These calculated values have been blurred a little, so none is exact.

In approximate HSE06 hybrid DFT, the acceptor ionization energy (0/−) associated with C on O's site in β-Ga2O3 (C2/m) is 3.42 eV.
The approximate PBE0 data give the (3+/+) defect level above the top of the valence band for the complex formed by a missing O atom and a substitutional Sn impurity at the In site in bixbyite In₂O₃ (Ia3̄, No. 206) as about 2.9 eV.
The approximate r2SCAN meta-GGA functional places the (2+/+) defect level above the top of the valence band for a substitutional Sr impurity at the Hf site in o-HfO₂ (Pca2₁, No. 29) (remark: the host may rearrange around Sr_Hf(+2); the host may rearrange around Sr_Hf(+1)) at about 0.25 eV.
The (6+/4+) defect level above the top of the valence band obtained with approximate PBE0 for a substitutional S impurity at the O site in baddeleyite-type HfO₂ (remark: the host may rearrange around S_O(+6); S_O(+6) may not be converged) is about 1.34 eV.
If you need the (−/2−) defect level above the top of the valence band for B on Si's site next to Mg on Si's site in alpha-quartz SiO2 (P3221), approximate HSE06 hybrid DFT gives about 3.24 eV.
